Neural-network predictions for materials that may not exist (not calculations):

With ML-HSE06, we obtain for CaZnPF in P1, No. 1 a birefringence of 0.408.
Calculations on V12MgRu3 in Pma2 with ML-r2SCAN yield a rms Fermi velocity of 2.68 ×10⁵ m/s.